Machine-learned estimates follow: all values approximate what the named method would give, and none is a calculation or measurement. Some random noise has been added.

Going by surrogate DFT-HSE06, the E_bind (positive if bound) for neutral defects for Re on Ge's site next to Y on Ge's site in diamond-cubic Ge (Fd-3m) should be 2.0 eV.
The value we adopt for the surrogate DFT-HSE06 total vacancy-dopant binding energy of the S2BV cluster in diamond-cubic Ge (remark: all defects neutral) is 4.7 eV.
Surrogate DFT-HSE06 predicts the binding energy E_b (positive = bound) for neutral pair from neutral constituents for a C–Li defect pair (Cᵢ–Li(Ge)) in zinc blende Si₀.₅Ge₀.₅ (ordered alloy) to be about 3.65 eV.
Surrogate DFT-HSE06 predicts the attachment energy (one extra neutral interstitial joining a neutral cluster, positive if bound) for the complex formed when a single fluorine interstitial joins a vacancy whose nearest neighbours include four Ga in diamond-cubic Ge to be about 2.6 eV.
When a complex of the Ag interstitial and a Zn substitutional on Si (Ag_i–Zn_Si) in zinc blende SiGe (ordered alloy) is treated with surrogate DFT-HSE06, the binding energy of the complex (positive if bound) for neutral pair from neutral constituents is 1.7 eV.
For one sulfur atom in an interstitial position attached to a single Bi4V defect in Ge, surrogate DFT-HSE06 gives the trapping energy (energy released when the neutral cluster binds one more neutral interstitial) as 1.0 eV.
Note that the surrogate DFT-HSE06 binding energy (neutral defects, > 0 is attractive) for a pair made of Si-site Ni and Ge-site vanadium in zincblende Si0.5Ge0.5 (chemically ordered alloy) is 2.48 eV.
Here the E_bind for neutral pair from neutral constituents (positive = bound) for Ba on Ge's site next to N on Ge's site in diamond-cubic Ge (Fd-3m) is given by surrogate DFT-HSE06 as 2.6 eV.
Estimated complex binding energy (energy cost of separating the pair) for neutral defects for Al incorporated on the Si sublattice next to Ni incorporated on the Ge sublattice (AlSi–NiGe) in zinc-blende Si₀.₅Ge₀.₅ (an ordered alloy) (surrogate DFT-HSE06): 0.2 eV.
In this work, the trap binding energy (last interstitial only, all species neutral, positive if trapped) for the complex formed when an interstitial boron atom joins a dopant-vacancy complex of composition Al3V in diamond-cubic germanium (Fd-3m) at the surrogate DFT-HSE06 level is 4.7 eV.
Estimated complex binding energy (neutral defects, energy cost of separating the pair) for the Pd_Si–H_Si complex in zinc-blende SiGe (ordered mixed crystal) (surrogate DFT-HSE06): 1.39 eV.
Q: What is the surrogate DFT-HSE06 binding energy (positive = bound) for neutral defects for the complex formed by Nb at a substitutional site and a Ni interstitial defect in diamond-cubic Ge (Fd3̄m)? A: about 2.2 eV.
Method: surrogate DFT-HSE06; property: interstitial trapping energy (energy before capture minus energy after, neutral charge states throughout); structure: a complex of one vacancy and three Al on adjoining lattice sites in Si after capturing one zinc atom in an interstitial position; value: about 2.2 eV.
This section concerns As on Si's site next to interstitial Cu in zinc-blende SiGe (F-43m, an ordered alloy), whose binding energy (positive if they attract) (between neutral defects) in surrogate DFT-HSE06 is 0.1 eV.
The surrogate DFT-HSE06 functional places the binding energy E_b (energy cost of separating the pair) for neutral defects for As on Si's site next to interstitial Zr in zinc-blende SiGe (F-43m, an ordered alloy) at 0.3 eV.
Based on surrogate DFT-HSE06, the trap binding energy (last interstitial only, all species neutral, positive if trapped) for an extra carbon atom between lattice sites bound to a cluster of three Ga substituted next to a vacancy in diamond-cubic Ge (Fd-3m) is estimated at 5.3 eV.
Note on one zirconium atom in an interstitial position trapped by a dopant-vacancy complex of composition Be2V in diamond-cubic Ge: trapping energy (energy released when the neutral cluster binds one more neutral interstitial) with surrogate DFT-HSE06 is 3.35 eV.
Our surrogate DFT-HSE06 estimate of the E_bind (neutral pair from neutral constituents, isolated defects minus complex) for Al on Si's site next to interstitial N in zinc-blende SiGe (F-43m, an ordered alloy) is 1.6 eV.
